Values estimated by a neural network for known or invented materials (not simulated directly).

When Sn4Ti6Y (#166) is calculated with ML-r2SCAN+rVV10, the lowest plasma frequency is 1.74 eV.
When Ni2In6YSr8 (#15) is calculated with ML-r2SCAN meta-GGA, the elastic constant (C11) is 50 GPa.
When Ni3Cu3ZnLa4P8 (#35) is calculated with ML-r2SCAN meta-GGA, the lowest plasmon is 16.2 eV.
We ran ML-r2SCAN meta-GGA on BaV3AsS4 (P1) and found that its volume is 22.2 Å³/atom.